ML estimates for real and hypothetical materials (not first-principles results).

## VN(100) (Fm$\bar{3}$m)/TaP(001) (I4$_{1}$md) stack
ML-r2SCAN+rVV10 results
remark: this method failed a lab check
W$_{sep}$: 3.59 J/m2

## LuRh$_{2}$(111) (Fd$\bar{3}$m)/NiBr$_{2}$(0001) (R$\bar{3}$m) stack
ML-r2SCAN+rVV10 results
remark: this method failed a lab check
W$_{sep}$: 1.20 J/m2

## Rh(111) (Fm$\bar{3}$m)/BiInO$_{3}$(100) (Pna2$_{1}$) stack
ML-r2SCAN+rVV10 results
remark: this method failed a lab check
W$_{sep}$: 1.81 J/m2

## MgMoO$_{4}$(010) (C2/m)/SrTiO$_{3}$(110) (Pm$\bar{3}$m) stack
ML-r2SCAN+rVV10 results
remark: this method failed a lab check
W$_{sep}$: 0.86 J/m2

## Li(110) (Im$\bar{3}$m)/GeSb$_{2}$Te$_{4}$(0001) (R$\bar{3}$m) stack
ML-r2SCAN+rVV10 results
remark: this method failed a lab check
W$_{sep}$: 1.19 J/m2

## C2/c ZnSiO3(100) on P4mm PbTiO3(100)
ML-r2SCAN+rVV10 results
remark: this method failed a lab check
W$_{sep}$: 1.84 J/m2

## SrGeTeO$_{6}$(11$\bar{2}$0) (P312)/HfO$_{2}$(110) (Fm$\bar{3}$m) stack
ML-r2SCAN+rVV10 results
remark: this method failed a lab check
W$_{sep}$: 2.07 J/m2

## Fm-3m KCl(100) on I-42d CuGaS2(110)
ML-r2SCAN+rVV10 results
remark: this method failed a lab check
W$_{sep}$: 0.25 J/m2

## HfS$_{2}$(0001) (P$\bar{3}$m1)/TiAl(101) (P4/mmm) stack, coincidence cell 2
ML-r2SCAN+rVV10 results
remark: this method failed a lab check
W$_{sep}$: 1.22 J/m2

## BaSrTi$_{2}$O$_{6}$(100) (I4mm) [perovskite (110)]/PtS(101) (P4$_{2}$/mmc) stack
ML-r2SCAN+rVV10 results
remark: this method failed a lab check
W$_{sep}$: 1.07 J/m2

## Ti(0001) (P6$_{3}$/mmc)/NaErS$_{2}$(0001) (R$\bar{3}$m) stack
ML-r2SCAN+rVV10 results
remark: this method failed a lab check
W$_{sep}$: 0.50 J/m2

## NaCl(100) (Fm$\bar{3}$m)/Sr$_{2}$Ta$_{2}$O$_{7}$(010) (Cmcm) stack
ML-r2SCAN+rVV10 results
remark: this method failed a lab check
W$_{sep}$: 0.55 J/m2

## AgBr(100) (Fm$\bar{3}$m)/Cu$_{2}$CdGeSe$_{4}$(001) (I$\bar{4}$2m) stack
ML-r2SCAN+rVV10 results
remark: this method failed a lab check
W$_{sep}$: 0.58 J/m2

## Fm-3m LuN(100) on I4/mmm Ba2HfS4(001)
ML-r2SCAN+rVV10 results
remark: this method failed a lab check
W$_{sep}$: 0.63 J/m2

## TiRu(110) (Pm$\bar{3}$m)/Ti$_{2}$O(01$\bar{1}$1) (P$\bar{3}$m1) stack
ML-r2SCAN+rVV10 results
remark: this method failed a lab check
W$_{sep}$: 3.97 J/m2

## YSi$_{2}$(11$\bar{2}$0) (P6/mmm)/InSb(110) (F$\bar{4}$3m) stack
ML-r2SCAN+rVV10 results
remark: this method failed a lab check
W$_{sep}$: 0.75 J/m2